Estimated by a model fitted to DFT

When the +3 state of Co_Si + V_Si complex in 4H-SiC is calculated with estimated r2SCAN, the migration energy is 5.29 eV.
When Ru_int(+2) in HfO2 (Pca21) (polar orthorhombic) is calculated with surrogate r2SCAN, the migration barrier is 3.14 eV.